Crystal & Space group & Theory & Optical dielectric constant \\
\hline
KY(SeO3)Cl2 & #2 & ML-HSE06 & 2.66 \\